BaZnCl4 (space group Cmc21), Zn on Ba's site, in the growth that favours it most by ML-r2SCAN with HSE06 band edges (remark: further charges may be stable) => energy of defect formation with the Fermi level at the gap centre 1.30 eV
NaAsF6(0001) (space group R-3), from the bulk band edges by ML-DFT-HSE06 => ionisation energy 11.66 eV
Mo5Mn(001) (space group P2/m) by ML-RPBE => E_ads(Cl) from RPBE -1.63 eV
SrGe(BO3)2 (space group R-3) by ML-DFT-r2SCAN => ε∞ 3.05